Estimates, from a fitted model

# ML-estimated Young's modulus [GPa]; ML-estimated average volume per atom [Å³]; ML-estimated thermal conductivity [W/(cm K)]; ML-estimated melting point [kelvin]
EuSn2 = 63 28.3 0.112 1208
Ge4 In7 Te10 = 39 30.7 0.0086 868
Al1 Au2 Co2 (space group Cmmm) = 170 13.96 0.258 1330
Co1 Ir1 V1 = 320 12.76 0.225 1755
In1 P1 Ta2 = 190 17.64 0.193 1806
Cl2 Ru1 S1 = 49 20.2 0.0381 692
Al15 Pt2 Sb5 Sm1 = 100 20.8 0.133 1193
Ti0.8Fe0.2 (space group R-3m) = 140 15.70 0.147 1482
Zr0.4Mn2.6 = 180 13.66 0.068 1563
Tm0.8Eu4.2Ge4 = 72 27.0 0.0124 1537
Cu2Al0.1Si0.9Se3 = 65 21.0 0.0142 1099
Pt2 Sb2 Ti1 Zn1 = 120 19.71 0.0304 1335
Zr2NO = 300 12.12 0.278 2700
C1 Ge1 Hf2 = 250 15.50 0.267 2594
Hf0.11Ti0.89 = 120 18.12 0.168 1794
Ti5Ga1.7Ge1.3 = 190 16.36 0.051 1801
Al13 Co4 Ho3 = 190 16.08 0.202 1490
Ni4Sn5Rh = 140 17.13 0.404 1317
C4 Fe2 Rh1 = 260 9.29 0.160 1561
B1 Rh1 Ta1 = 340 12.05 0.119 2218
Na2S0.96Se0.04 = 43 23.5 0.058 1397
Sr4PdO6 = 140 14.64 0.0215 2002
CrPtS4 = 100 17.66 0.131 1277
Mn0.17W0.632Mo0.158V0.04C = 513 10.38 0.285 2670
Ru1 Sn6 Yb2 = 90 23.8 0.097 1232
Ga2 Nb1 = 200 16.36 0.157 1576
Sr3Zn2O5 = 130 14.52 0.0237 1766
C1 Ca4 N4 Y1 (space group Fm-3m) = 100 16.18 0.0296 1709
Eu6 Ni1 S10 = 79 21.7 0.0156 1635
Ti0.95Y0.05N0.98 = 450 9.87 0.404 2998
O1 Sm6 = 71 28.3 0.053 1472
B12 C8 Hf3 Lu8 Ta3 = 350 11.72 0.268 2944